Surrogate-model predictions

Calculations on the complex formed by a chlorine interstitial and cobalt on a lattice site in Si-I with surrogate HSE06 hybrid DFT yield a pair binding energy ((Co(Si)–Cl(i))^{0} from Co(Si)^{1-} + Cl(i)^{1+}, positive = bound) of 1.36 eV.
Calculations on Ge on Ga's site next to interstitial Li in wurtzite GaN (P63mc) with ML-estimated HSE06 hybrid DFT yield a pair binding energy (Fermi level at the conduction band minimum, positive = bound) of -0.47 eV.
With ML-estimated HSE06 hybrid DFT, we obtain for the complex formed by a nitrogen interstitial and a manganese interstitial in rutile SnO2 (P4_2/mnm) a pair binding energy ((Mn(i)–N(i))^{0} from Mn(i)^{1+} + N(i)^{1-}, positive = bound) of 1.78 eV.
With ML-estimated HSE06 hybrid DFT, we obtain for the complex formed by ruthenium on a lattice site and beryllium on a lattice site in cubic diamond (C) a pair binding energy ((Be(C)–Ru(C))^{0} from Be(C)^{1-} + Ru(C)^{1+}, positive = bound) of 5.27 eV.